Hint: SiH₆KSnBr₃ has an ML-estimated ionisation potential of 6.32 electron volts.

V₃H₆Al₅NO₇ (room temperature) — ML-estimated volume per atom: 8.94 Å^3

In addition, the ML-estimated band gap of Cd₀.₆₈Hg₀.₃₂Se is 0.72 eV.

We note that diphosphorus pentasulfide has an ML-estimated band gap of 3.3 eV.

The room-temperature ML-estimated out-of-plane lattice constant for Ho₇Si₂₃Pt₆ (P3̄m1, no. 164) is approximately 12.26 Å.

For comparison, HfCa₄N₄O [Fm3̄m, no. 225] has an ML-estimated Young's modulus E of 228 GPa.

Specification: ML-estimated high-frequency dielectric constant of KCrW₂O₈ (P3̄m1, no. 164), 3.1

trisilver arsenide is known to have a room-temperature ML-estimated Vickers hardness H_V of 2.7 GPa.

The ML-estimated band gap energy of Cu2HgSnTe0.75S3.25 at room temperature is 0.86 electronvolts.

ML-estimated volume per atom [ScGaCe] = 24.9 Å³

OK so CuVKO₄ has an ML-estimated band gap of 2.1 eV.

Reminder to self: ML-estimated atomic volume of PrHf2F11 = 15.36 Å³ per atom.